These calculated values have been blurred a little, so none is exact.

At the approximate r2SCAN meta-GGA level, the lowest total energy found for defects 6.13 Å apart minus that of the nearest pair in the -2 charge state for Be on Ga's site next to Be on Ga's site in zinc-blende GaSb (F-43m) is about 0.1 eV.
Applied to dysprosium oxide (110) [Ia-3] contacted by lutetium(0001) [P63/mmc] (remark: this method failed a lab check: a barrier's change between two metals on one substrate; 4f levels left out), approximate r2SCAN+rVV10 with HSE06 band edges gives the n-type Schottky barrier height as 1.06 eV.
With approximate r2SCAN (VASP, relaxed), the electron Schottky barrier shift ΔφBn for Sb replacing Si in atomic layer 5 of the interface between amorphous Ti0.50(Si,Ge)0.50 and Si0.5Ge0.5 (site 1, coordinated to 1 Ge and 3 Si, wide sample 2) is about -0.63 eV.
The energy barrier for migration within the (0 0 1) plane obtained with approximate HSE06 hybrid DFT for Hf migration by the vacancy mechanism in Al2O3 (R-3c, corundum, on Al's site, paired with a vacancy of Al, charge -2) is 2.36 eV.
In the case of a Mo0.75W0.25Te2/tungsten diselenide van der Waals heterostructure (remark: this method failed a lab check: barrier for holes), the VBM of the bottom layer relative to the top layer from approximate r2SCAN+rVV10 with HSE06 band edges is -0.45 eV.
At the approximate r2SCAN+rVV10 level, the work of interfacial separation for CaPtO3(001) [Cmcm] deposited on boron phosphide (100) [F-43m] is 2.6 J/m².
